amorphous Al62Nb19Lu19 oxide; ML-r²SCAN+rVV10 (remark: a learned potential made the glass); mass per unit volume 4.90 g cm⁻³
glassy 61SnO₂·29.9Ga₂O₃·9.1ZnO; ML-r²SCAN+rVV10 (remark: a learned potential made the glass); E_form -1.84 eV/atom
Pt₄ZnMn₃Sc₆Ba₆(0 0 1) surface (space group P4/nmm); ML-DFT-r2SCAN; γ_surf 0.21 J/m2
CsNSeS (space group P21/c); ML-r²SCAN+rVV10; mh* 4.1 m_e